Learned estimates of DFT results:

vanadium iridium selenide (VIr₃Se₄) (space group P-43m); ML-r2SCAN; T_Debye 201 K
zirconium boride (space group P6/mmm); ML-r2SCAN; T_Debye 931 K
Hf11Ge10 (space group Cmcm); ML-r2SCAN; T_Debye 328 K
S₈Sc₁₁Te₂ (space group C2/m); ML-r2SCAN; T_Debye 431 K
Cu₃La₃Li₃Mg₂Zn₄ (space group C2/m); ML-r2SCAN; T_Debye 247 K
ruthenium osmium boride (RuOsB₂) (space group P4/nbm); ML-r2SCAN; T_Debye 594 K
Tl2Ga12Cu2Se17S3 (space group R3); ML-r2SCAN; T_Debye 219 K
Sc4IrAgCu2 (space group R-3m); ML-r2SCAN; T_Debye 305 K